ML-r2SCAN+rVV10 with HSE06 band edges predicts that 1L-HfSe2 on a Pt(100) electrode (remark: this method failed a lab check) has an electron barrier of 0.49 eV.
ML-r2SCAN+rVV10 with HSE06 band edges gives 1L-PbI2 on a Ru(10-10) electrode (remark: this method failed a lab check) an electron barrier of 0.20 eV.